Surrogate-model predictions

ML-estimated r2SCAN+rVV10 gives LuPd(110) deposited on Co2AlSi2(01-11) a work of separation of 2.85 J/m^2.

ML-estimated r2SCAN+rVV10 predicts that SrNbO3(010) deposited on BaNb4O6(001) has a work of separation of 2.95 J/m^2.

ML-estimated r2SCAN+rVV10 gives Ni3Se2(10-11) deposited on NbSb2(20-1) a work of separation of 0.91 J/m^2.

ML-estimated r2SCAN+rVV10 gives LaZn(110) deposited on Li(100) a work of separation of 1.1 J/m^2.

ML-estimated r2SCAN+rVV10 gives P-6m2 WC(10-10) on Fd-3m Bi2Ir2O7(100) a work of separation of 1.65 J/m^2.

ML-estimated r2SCAN+rVV10 gives Mg3NF3(100) deposited on KSnAs(10-10) a work of separation of 0.65 J/m^2.

ML-estimated r2SCAN+rVV10 predicts that Pm-3m Ni3Si(110) on Fm-3m Au(100) has a work of separation of 3.24 J/m^2.

ML-estimated r2SCAN+rVV10 gives MgB2(10-11) deposited on Cu2HgSiTe4(001) (remark: this method failed a lab check: work of separation) a work of separation of 0.97 J/m^2.

ML-estimated r2SCAN+rVV10 gives V(110) on TiSi2(111) (C54 structure) (remark: this method has passed no lab check, and failed one on pairs that react) a work of separation of 4.2 J/m^2.

ML-estimated r2SCAN+rVV10 gives Re(0001) deposited on Os(10-11) a work of separation of 6.83 J/m^2.

ML-estimated r2SCAN+rVV10 predicts that Ti(0001) deposited on LaH2(111) has a work of separation of 2.31 J/m^2.

ML-estimated r2SCAN+rVV10 gives Rh(110) deposited on ε-GaSe(0001) (remark: this method failed a lab check: work of separation) a work of separation of 1.23 J/m^2.

ML-estimated r2SCAN+rVV10 predicts that Pm-3m HoHg(100) on Fm-3m LaTe(100) has a work of separation of 1.48 J/m^2.

ML-estimated r2SCAN+rVV10 predicts that Pmc21 AlGaN2(010) [wurtzite (10-10)] on I41/amd CaCrO4(110) has a work of separation of 0.8 J/m^2.

ML-estimated r2SCAN+rVV10 gives TiIr3(100) deposited on Ni3P(100) a work of separation of 4.56 J/m^2.

ML-estimated r2SCAN+rVV10 predicts that CoSi2(111) deposited on WB(001) has a work of separation of 3.44 J/m^2.